Machine-learning estimates, not calculations

* orthorhombic vanadium monoboride (010)/cubic copper(I) iodide (110): ML-predicted r2SCAN+rVV10 (remark: this method failed a lab check: work of separation) ideal work of separation 2.04 J/m²
* cadmium(0001)–magnesium fluoride (101) interface: ML-predicted r2SCAN+rVV10 (remark: this method failed a lab check: a work of adhesion's change between two substrates) ideal work of separation 0.3 J/m²
* Fdd2 Ba3P4(010) on Fm-3m BaO(100): ML-predicted r2SCAN+rVV10 ideal work of separation 0.49 J/m²
* cubic LiGa(110)/cubic VIr₃(110): ML-predicted r2SCAN+rVV10 ideal work of separation 3.82 J/m²
* tetragonal pentatungsten trisilicide (100)/cubic MgPd(100): ML-predicted r2SCAN+rVV10 ideal work of separation 2.91 J/m²
* tetragonal Ir₃Si(001)/cubic cobalt monosilicide (110): ML-predicted r2SCAN+rVV10 ideal work of separation 4.34 J/m²
* cubic MgAg(100)/cubic iron(110): ML-predicted r2SCAN+rVV10 ideal work of separation 2.8 J/m²
* C2/m NbTe2(10-1) on Pm-3m ScPt3(100): ML-predicted r2SCAN+rVV10 ideal work of separation 1.59 J/m²
* cubic LiTl(110)/hexagonal tungsten mononitride (101̄0): ML-predicted r2SCAN+rVV10 ideal work of separation 1.32 J/m²
* magnesium(0001)–B-ended ditantalum boride (001) interface: ML-predicted r2SCAN+rVV10 (remark: this method has passed no lab check, and failed one on pairs that react) ideal work of separation 2.4 J/m²
* tetragonal ditantalum silicide (112)/hexagonal copper(II) sulfide (0001): ML-predicted r2SCAN+rVV10 ideal work of separation 3.48 J/m²
* orthorhombic ruthenium diboride (110)/orthorhombic La₂TiO₅(001): ML-predicted r2SCAN+rVV10 (remark: this method failed a lab check: work of separation) ideal work of separation 2.01 J/m²
* hexagonal titanium(0001)/orthorhombic CaAg(001): ML-predicted r2SCAN+rVV10 ideal work of separation 2.26 J/m²
* cubic ZrRu(100)/tetragonal BaZrN₂(001): ML-predicted r2SCAN+rVV10 (remark: this method failed a lab check: work of separation) ideal work of separation 1.67 J/m²
* tantalum nitride (112̄0) [P6̄2m]/cubic cobalt(100): ML-predicted r2SCAN+rVV10 ideal work of separation 3.06 J/m²
* CuPd(110)–osmium diboride (110) interface: ML-predicted r2SCAN+rVV10 (remark: this method has passed no lab check, and failed one on pairs that react) ideal work of separation 3.6 J/m²